Within ML-DFT (r2SCAN), the (001) face of Ag2Sn8As7Te3 (space group Cm, #8) is found to have a r2SCAN Ead(OOH) of 3.62 eV.
KMg4Cd3P5 (space group P2/c, #13) was studied in ML-GW (G0W0@HSE06), where its estimated band gap Eg equals 2.15 eV.
Within ML-r2SCAN+rVV10, monolayer SnS2 on Ti(0001) is found to have an unrelaxed work of separation W_sep of 8.71 J m⁻².
amorphous LaHfSrON (27.8 at.% La, 12 at.% Hf, 1.7 at.% Sr, 41 at.% O and 17.6 at.% N) was studied in ML-r2SCAN with HSE06's shift (remark: a learned potential made the glass; this method failed a lab check), where its estimated Eg (Tauc) equals 3.24 eV.